Approximate values from a learned model (not simulated directly):

Ga$_{2}$SiO$_{5}$ (space group P2$_{1}$/m) by ML-r²SCAN -> ε$_{elec}$ from r2SCAN 3.15
VTaCu$_{6}$Te$_{8}$ (space group P$\bar{4}$m2) by ML-r2SCANh -> ε$_{inf}$ 8.6
Cs2MgNi(CN)6 (space group Fm-3m) by ML-HSE06 -> ε$_{inf}$ 2.56
CdBe$_{2}$Se$_{3}$ (space group P4/ncc) by ML-HSE06, on the structure from r2SCAN -> high-frequency dielectric constant (HSE06) 5.70
C$_{12}$H$_{15}$ClO$_{3}$S (space group C2) by ML-r2SCAN and r2SCAN+rVV10 -> ε$_{inf}$ 2.71
rubidium hydrosulfide (space group P2$_{1}$/m) by ML-HSE06 -> ε$_{inf}$ 2.68
InBSe3 (space group Pnma) by ML-r²SCAN -> ε$_{inf}$ 6.87
Al$_{4}$HfMn$_{2}$O$_{12}$ (space group P4/nbm) by ML-r2SCAN+U and HSE06 -> ε$_{inf}$ 4.47
Sr$_{2}$TeBr$_{2}$ (space group P$\bar{3}$m1) by ML-r²SCAN -> ε$_{elec}$ from r2SCAN 3.75
OsRbCsCl$_{5}$F (space group P2$_{1}$/c) by ML-r2SCAN and HSE06 -> ε$_{inf}$ 2.89
Sr$_{2}$Si$_{2}$O$_{5}$(OH)$_{2}$·H$_{2}$O (space group Fdd2) by ML-r²SCAN -> ε$_{inf}$ 2.63
Ce$_{2}$MnTe$_{2}$PdO$_{12}$ (space group P$\bar{4}$2$_{1}$m) by ML-HSE06 -> ε$_{inf}$ 5.11
P$_{4}$O$_{6}$S$_{4}$ (space group I$\bar{4}$c2) by ML-r²SCAN -> ε$_{elec}$ from r2SCAN 2.84
Sn$_{2}$TiThY$_{4}$Te$_{12}$ (space group C2/m) by ML-r²SCAN -> ε$_{inf}$ 11.1
Co4Hf3TiO12 (space group Cmcm) by ML-r2SCANh -> ε$_{inf}$ 4.62
nickel metavanadate (space group P$\bar{1}$) by ML-HSE06 -> ε$_{inf}$ 5.14
scandium oxyorthosilicate (space group I4$_{1}$/amd) by ML-r²SCAN -> ε$_{inf}$ 3.68
MoNbO4 (space group I-4) by ML-HSE06 -> ε$_{inf}$ 5.54
Sn2Ge6Mo3WO20 (space group C2/m) by ML-HSE06 -> ε$_{inf}$ 4.45
AgCs$_{2}$Sb (space group Cmcm) by ML-r²SCAN -> ε$_{elec}$ from r2SCAN 6.33
DyFrSe$_{2}$ (space group R$\bar{3}$m) by ML-r²SCAN -> ε$_{elec}$ from r2SCAN 5.23
In$_{3}$ScSe$_{6}$ (space group P$\bar{3}$1m) by ML-HSE06 -> ε$_{inf}$ 6.99
K$_{3}$IrC$_{6}$N$_{6}$ (space group Pbcn) by ML-r²SCAN -> ε$_{elec}$ from r2SCAN 2.34
zinc aluminate (space group Fd$\bar{3}$m) by ML-r²SCAN -> ε$_{elec}$ from r2SCAN 3.22
Cr$_{2}$Sr$_{2}$KF$_{11}$ (space group I4/mmm) by ML-r2SCAN+U and HSE06 -> ε$_{inf}$ 2.09
P$_{2}$Te$_{2}$S (space group P$\bar{1}$) by ML-r2SCAN and r2SCAN+rVV10 -> ε$_{inf}$ 9.4
rubidium tetrafluoroborate (space group Pnma) by ML-r²SCAN -> ε$_{elec}$ from r2SCAN 1.86
nickel germanate (space group Pbca) by ML-r²SCAN -> ε$_{elec}$ from r2SCAN 4.40
BiAsSe$_{3}$ (space group C2/m) by ML-r2SCAN and r2SCAN+rVV10 -> ε$_{inf}$ 17.0
Ga2Te3 (space group Imm2) by ML-r²SCAN -> ε$_{elec}$ from r2SCAN 9.5
Mg$_{7}$Ba$_{2}$H$_{18}$ (space group P$\bar{1}$) by ML-HSE06 -> ε$_{inf}$ 3.89
Gd$_{2}$Ba$_{3}$SiH$_{4}$Se$_{6}$ (space group R3m) by ML-r²SCAN -> ε$_{inf}$ 5.87